Properties predicted by machine learning for materials that may not exist.

Task: estimate the ML-r²SCAN result for Hf3Ga2Zn4 in C2/m.
Answer: visible light transmittance of a 10 nm film 27 %

Q: What does ML-r²SCAN give for Hf5Ge3Si in P63/mcm?
A: The visible light transmittance of a 10 nm film is 22 %.